Within ML-r2SCAN+rVV10, tetragonal scandium disilicate (#127) is found to have a vibrational Helmholtz energy A_vib at 298 K of 71 meV atom⁻¹. Within ML-r2SCAN, hexagonal Ti7V2ZnNi5 (#180) is found to have a vibrational Helmholtz energy A_vib at 298 K of -9 meV atom⁻¹. Within ML-r2SCAN, trigonal Ca2Sc2O5 (#164) is found to have a vibrational Helmholtz energy A_vib at 298 K of 37 meV atom⁻¹. hexagonal yttrium oxytelluride (#194) was studied in ML-r2SCAN, where its vibrational Helmholtz energy A_vib at 298 K equals 6 meV atom⁻¹. monoclinic TiTa2CO2 (#6) was studied in ML-r2SCAN, where its vibrational Helmholtz energy A_vib at 298 K equals 41 meV atom⁻¹. Within ML-r2SCAN+rVV10, trigonal BiRh3S6 (#163) is found to have a vibrational Helmholtz energy A_vib at 298 K of 4 meV atom⁻¹. Within ML-r2SCAN, trigonal Ca10(PO4)6Si (#147) is found to have a vibrational Helmholtz energy A_vib at 298 K of 55 meV atom⁻¹. hexagonal Gd3AlVS7 (#173) was studied in ML-r2SCAN, where its vibrational Helmholtz energy A_vib at 298 K equals -5 meV atom⁻¹.